ML estimates for materials that may not exist

With ML-r2SCAN+rVV10, we obtain for amorphous Sb45Si21Se34 (remark: a learned potential made the glass) a formation energy of -0.07 eV per atom.
Calculations on non-crystalline zirconium-tantalum-tungsten-nitrogen (54 at.% Zr, 12 at.% Ta, 8 at.% W and 26 at.% N) with ML-r2SCAN (remark: a learned potential made the glass) yield a formation energy of -0.71 eV per atom.
Calculations on non-crystalline phosphorus-selenium-sulfur (4 at.% P, 63 at.% Se and 33 at.% S) with ML-r2SCAN+rVV10 (remark: a learned potential made the glass) yield a formation energy of 0.09 eV per atom.
Calculations on non-crystalline Al24.5Si12.1Hf3.6O43N16.7 with ML-r2SCAN+rVV10 (remark: a learned potential made the glass) yield a formation energy of -2.60 eV per atom.
With ML-r2SCAN+rVV10, we obtain for non-crystalline aluminum-silicon-nitrogen-hydrogen (69 at.% Al, 10 at.% Si, 11 at.% N and 10 at.% H, 2.339 g/cm3) (remark: a learned potential made the glass) a formation energy of -0.10 eV per atom.
With ML-r2SCAN, we obtain for non-crystalline Fe5B2P3 (remark: a learned potential made the glass) a formation energy of -0.05 eV per atom.
Calculations on amorphous Mo oxynitride with 64% N with ML-r2SCAN+rVV10 (remark: a learned potential made the glass) yield a formation energy of -1.06 eV per atom.
Calculations on amorphous Si16Hf26Te58 with ML-r2SCAN+rVV10 (remark: a learned potential made the glass) yield a formation energy of -0.45 eV per atom.
Calculations on amorphous Si62B31La7 oxynitride with 43% N with ML-r2SCAN+rVV10 (remark: a learned potential made the glass) yield a formation energy of -2.04 eV per atom.
With ML-r2SCAN+rVV10, we obtain for non-crystalline silicon-nitrogen-oxygen-hydrogen (49 at.% Si, 15 at.% N, 13 at.% O and 23 at.% H, 2.526 g/cm3) (remark: a learned potential made the glass) a formation energy of -0.63 eV per atom.
With ML-r2SCAN+rVV10, we obtain for non-crystalline Al23.5Zr9.9Hf6.4O45.2N15.1 (remark: a learned potential made the glass) a formation energy of -2.88 eV per atom.
Calculations on non-crystalline silicon-tellurium-selenium (13 at.% Si, 39 at.% Te and 48 at.% Se) with ML-r2SCAN+rVV10 (remark: a learned potential made the glass) yield a formation energy of -0.10 eV per atom.
With ML-r2SCAN+rVV10, we obtain for amorphous Al67Y19Ba14 oxide (remark: a learned potential made the glass) a formation energy of -3.37 eV per atom.
Calculations on non-crystalline (Y0.71La0.23Al0.06)2O3 with ML-r2SCAN+rVV10 (remark: a learned potential made the glass) yield a formation energy of -3.75 eV per atom.
Calculations on non-crystalline Hf11.5La9.4Zr9.1Si4.9O65.1 with ML-r2SCAN+rVV10 (remark: a learned potential made the glass) yield a formation energy of -3.65 eV per atom.
Calculations on amorphous iron-phosphorus-carbon (65 at.% Fe, 23 at.% P and 12 at.% C) with ML-r2SCAN (remark: a learned potential made the glass) yield a formation energy of 0.01 eV per atom.
Calculations on non-crystalline Ge14.4Zn14.4Ga11.2O60 with ML-r2SCAN+rVV10 (remark: a learned potential made the glass) yield a formation energy of -1.77 eV per atom.
With ML-r2SCAN+rVV10, we obtain for non-crystalline Ta21.1Si7Ba2.5O69.4 (remark: a learned potential made the glass) a formation energy of -3.05 eV per atom.
With ML-r2SCAN+rVV10, we obtain for non-crystalline silver-iron-selenium (23 at.% Ag, 16 at.% Fe and 61 at.% Se) (remark: a learned potential made the glass) a formation energy of -0.10 eV per atom.
With ML-r2SCAN+rVV10, we obtain for non-crystalline antimony-tellurium-selenium (54 at.% Sb, 23 at.% Te and 23 at.% Se) (remark: a learned potential made the glass) a formation energy of -0.02 eV per atom.
Calculations on amorphous cobalt-hafnium-boron (86 at.% Co, 4 at.% Hf and 10 at.% B) with ML-r2SCAN (remark: a learned potential made the glass) yield a formation energy of 0.04 eV per atom.
Calculations on non-crystalline Si29.7Al11O26.1N33.2 with ML-r2SCAN+rVV10 (remark: a learned potential made the glass) yield a formation energy of -1.89 eV per atom.
With ML-r2SCAN+rVV10, we obtain for non-crystalline aluminum-germanium-tellurium (35 at.% Al, 32 at.% Ge and 33 at.% Te) (remark: a learned potential made the glass) a formation energy of -0.17 eV per atom.
With ML-r2SCAN, we obtain for amorphous iron-niobium-boron (53 at.% Fe, 12 at.% Nb and 35 at.% B) (remark: a learned potential made the glass) a formation energy of -0.07 eV per atom.
Calculations on non-crystalline aluminum-tantalum-silicon-nitrogen (67 at.% Al, 6 at.% Ta, 3 at.% Si and 24 at.% N) with ML-r2SCAN (remark: a learned potential made the glass) yield a formation energy of -0.50 eV per atom.
With ML-r2SCAN+rVV10, we obtain for non-crystalline La17.9Ga9.3Ti7.1Ta3O62.6 (remark: a learned potential made the glass) a formation energy of -3.26 eV per atom.
With ML-r2SCAN+rVV10, we obtain for non-crystalline indium-gallium-tellurium-selenium (17 at.% In, 15 at.% Ga, 12 at.% Te and 56 at.% Se) (remark: a learned potential made the glass) a formation energy of -0.44 eV per atom.
With ML-r2SCAN+rVV10, we obtain for non-crystalline Hf21Si6.6Nb3Zr2.3O67.2 (remark: a learned potential made the glass) a formation energy of -3.47 eV per atom.
Calculations on amorphous nickel-gallium-cobalt-phosphorus (37 at.% Ni, 23 at.% Ga, 16 at.% Co and 24 at.% P) with ML-r2SCAN (remark: a learned potential made the glass) yield a formation energy of -0.29 eV per atom.
Calculations on amorphous Hf77Si14Bi9 oxide with ML-r2SCAN+rVV10 (remark: a learned potential made the glass) yield a formation energy of -3.43 eV per atom.
Calculations on amorphous In68Sn18Si8Al6 oxide with ML-r2SCAN+rVV10 (remark: a learned potential made the glass) yield a formation energy of -1.96 eV per atom.
With ML-r2SCAN+rVV10, we obtain for amorphous Al58La42 oxide (remark: a learned potential made the glass) a formation energy of -3.47 eV per atom.